Task: estimate the ML-HSE06 result for InSiBi in C2.
Answer: estimated band gap 0.00 eV